- glassy Si₂₅.₉B₁₂.₃Mg₄.₂O₂₃.₆N₃₃.₉: ML-r2SCAN+rVV10 (remark: a learned potential made the glass) mass density ρm 2.59 g/cc
- glassy arsenic-selenium-sulfur (14 at.% As, 50 at.% Se and 36 at.% S): ML-r2SCAN+rVV10 (remark: a learned potential made the glass) mass density ρm 3.49 g/cc
- glassy bismuth-germanium-silicon (43 at.% Bi, 29 at.% Ge and 28 at.% Si): ML-r2SCAN+rVV10 (remark: a learned potential made the glass) mass density ρm 6.09 g/cc
- glassy (Hf₀.₆₆Zr₀.₁₉Ti₀.₁₅)O₂: ML-r2SCAN+rVV10 (remark: a learned potential made the glass) mass density ρm 7.99 g/cc
- amorphous Cu90Si10 oxynitride with 50% N: ML-r2SCAN+rVV10 (remark: a learned potential made the glass) mass density ρm 5.16 g/cc
- amorphous Ta47Si32W17Mg4 oxide: ML-r2SCAN+rVV10 (remark: a learned potential made the glass) mass density ρm 5.40 g/cc
- glassy Hf₂₃.₈Al₁₃.₄O₅₃.₄N₉.₄: ML-r2SCAN+rVV10 (remark: a learned potential made the glass) mass density ρm 7.83 g/cc
- glassy titanium-arsenic-selenium (39 at.% Ti, 31 at.% As and 30 at.% Se): ML-r2SCAN+rVV10 (remark: a learned potential made the glass) mass density ρm 4.78 g/cc
- amorphous Ag42Te31S27: ML-r2SCAN+rVV10 (remark: a learned potential made the glass) mass density ρm 6.50 g/cc
- glassy Ti₂₃.₁Zr₅.₄Al₄.₁Si₁.₄O₆₆: ML-r2SCAN+rVV10 (remark: a learned potential made the glass) mass density ρm 4.06 g/cc
- amorphous Zn80Sb20 oxide: ML-r2SCAN+rVV10 (remark: a learned potential made the glass) mass density ρm 5.81 g/cc
- melt-quenched amorphous Ni₄B: ML-r2SCAN (remark: a learned potential made the glass) mass density ρm 8.47 g/cc
- glassy Mg₁₅.₈W₈.₈In₇Sn₅.₂O₆₃.₂: ML-r2SCAN+rVV10 (remark: a learned potential made the glass) mass density ρm 5.78 g/cc
- melt-quenched amorphous iron-antimony-boron (78 at.% Fe, 7 at.% Sb and 15 at.% B): ML-r2SCAN (remark: a learned potential made the glass) mass density ρm 7.52 g/cc
- glassy Si₁₅.₈Hf₁₃.₉Zr₇.₉O₃₆.₈N₂₅.₆: ML-r2SCAN+rVV10 (remark: a learned potential made the glass) mass density ρm 6.11 g/cc
- amorphous Hf73Ba27 oxynitride with 28% N: ML-r2SCAN+rVV10 (remark: a learned potential made the glass) mass density ρm 8.18 g/cc
- amorphous In51Hf28Sn21 oxide: ML-r2SCAN+rVV10 (remark: a learned potential made the glass) mass density ρm 7.55 g/cc
- glassy germanium-antimony-selenium (11 at.% Ge, 18 at.% Sb and 71 at.% Se): ML-r2SCAN+rVV10 (remark: a learned potential made the glass) mass density ρm 4.68 g/cc
- amorphous Zr94Ti6 oxynitride with 20% N: ML-r2SCAN+rVV10 (remark: a learned potential made the glass) mass density ρm 5.48 g/cc
- melt-quenched amorphous iron-cobalt-yttrium-boron (39 at.% Fe, 30 at.% Co, 9 at.% Y and 22 at.% B): ML-r2SCAN (remark: a learned potential made the glass) mass density ρm 7.08 g/cc
- amorphous W53B29Si18: ML-r2SCAN (remark: a learned potential made the glass) mass density ρm 13.87 g/cc
- glassy P₁₂.₈Ta₁₂.₂Hf₄.₁O₇₀.₈: ML-r2SCAN+rVV10 (remark: a learned potential made the glass) mass density ρm 5.35 g/cc
- amorphous P8Se63Ge29: ML-r2SCAN+rVV10 (remark: a learned potential made the glass) mass density ρm 4.05 g/cc
- amorphous Y79Al21 oxide: ML-r2SCAN+rVV10 (remark: a learned potential made the glass) mass density ρm 4.80 g/cc